Estimated by a model fitted to DFT

1. P42/mnm MoO2 (001) grown on I4/mcm Mo5Si3 (100): ML-r²SCAN+rVV10 work of separation 3 J/m²
2. P63/mmc C (0001) grown on Pnnm In4Se3 (100): ML-r²SCAN+rVV10 (remark: this method failed a lab check: work of separation) work of separation 0.3 J/m²
3. P4/nmm ZrS (001) grown on I4/mmm Ca4As2O (001): ML-r²SCAN+rVV10 (remark: this method failed a lab check: work of separation) work of separation 0.4 J/m²
4. Pnnm CuSe2 (010) grown on R-3m B6P (10-11): ML-r²SCAN+rVV10 (remark: this method failed a lab check: work of separation) work of separation 2.6 J/m²